Calculated results with some random noise added

Compound	Space group	Case	Method	Remark	Result
monoclinic ZrO2	P21/c	F substituting for O paired with the Y_Zr substitutional defect at nearest-neighbour distance	approximate HSE06	-	ε(+1/0) above the valence band maximum 0.1 eV
monoclinic HfO2	P21/c	Si at a site normally held by Hf and Sr at a site normally held by Hf on neighbouring sites	approximate HSE06	some electrons of Si_Hf–Sr_Hf(-4) may be the host's own	thermodynamic -2/-4 level above the valence band 5.54 eV
Hf0.5Zr0.5O2 in hafnia's polar orthorhombic form, with Hf and Zr in alternate (001) planes	-	C substituting for O as a nearest neighbour of substitutional Y on the Hf site	approximate HSE06	-	position of the -1/-2 level above the VBM 3.8 eV
zircon-type HfSiO4	-	nearest-neighbour configuration of the O vacancy and Si occupying one Hf site	approximate HSE06	-	transition level above valence band (-1/-2) 4.91 eV
cubic BN	-	nearest-neighbour configuration of substitutional Si on the B site and the S_N substitutional defect	approximate HSE06	-	+1/0 level relative to the VBM 4.56 eV
α-quartz SiO2	-	carbon at an oxygen site next to an extra, interstitial sodium atom	approximate HSE06	C_O–Na_i(+2) may not be converged; C_O–Na_i(+1) is lower with its parts further apart	thermodynamic charge transition level (+2/+1) from the valence band 1.67 eV
β-Si3N4	-	C replacing a Si atom next to an O_N substitution	approximate HSE06	-	-1/-2 ionization level above the VBM 5.32 eV
monoclinic Ga2O3	-	Li_Ga-Sn_Ga pair	approximate HSE06	-	ε(+1/0) above the valence band maximum 0.89 eV
wurtzite AlN	-	Ge replacing an Al atom	approximate HSE06	-	+1/-1 charge-state transition energy above the VBM 4.53 eV